- monoclinic Pt8PdRu2 [C2/m]: ML-r2SCAN permittivity at 633 nm (ε2) 29.7
- orthorhombic Mn2Sc3 [Immm]: ML-r2SCAN permittivity at 633 nm (ε2) 14.4
- tetragonal CoMn4Ti5 [P4/mmm]: ML-r2SCAN permittivity at 633 nm (ε2) 19.4
- Ca3LaIn8 [R3m]: ML-r2SCAN permittivity at 633 nm (ε2) 18.9